Crystal	Symmetry	Case	Functional	Defect formation enthalpy ΔHf [eV]
CaPtTe	I4_1md	neutral tellurium-site vacancy (V_Te), Te-rich conditions	ML-r²SCAN	3.06
Nb2Cu2GeSi	P4mm	neutral copper-site vacancy (V_Cu), Cu-rich conditions	ML-r²SCAN	0.80
Mg3Sc(CO3)F7	Cmcm	neutral carbon-site vacancy (V_C), C-rich conditions	ML-r²SCAN	8.00
SrC2O4·2H2O	P21/c	neutral C vacancy, C-rich	ML-r²SCAN+rVV10	2.96
La2O(CO3)2	P4_2/m	neutral oxygen-site vacancy (V_O), O-rich conditions	ML-r²SCAN	4.30
Lu3H6Se2S4Cl3	P3m1	neutral lutetium-site vacancy (V_Lu), Lu-rich conditions	ML-r²SCAN+rVV10	8.92
Nb3VB8	P6/mmm	neutral boron-site vacancy (v_B), B-rich conditions	ML-r²SCAN	0.03
HfMn9Al4	I4/mcm	neutral aluminum-site vacancy (V_Al), Al-rich conditions	ML-r²SCAN	2.23
LaSc3N2	P6_3/mmc	neutral nitrogen-site vacancy (V_N), N-rich conditions	ML-r²SCAN	4.55
ZrPdB	Pnma	neutral boron-site vacancy (V_B), B-rich conditions	ML-r²SCAN	1.40
La2Ni2O5	Pbam	neutral O vacancy, O-rich	ML-r²SCAN	4.06
Mg3As8Te3	Pmn2_1	neutral magnesium-site vacancy (V_Mg), Mg-rich conditions	ML-r²SCAN+rVV10	3.41